Estimated by a model fitted to DFT

SiC (space group F-43m), diffusion of Si-site Sc via Si vacancies, 3C, q = -2 / ML-predicted r2SCAN meta-GGA / migration barrier: 3.77 eV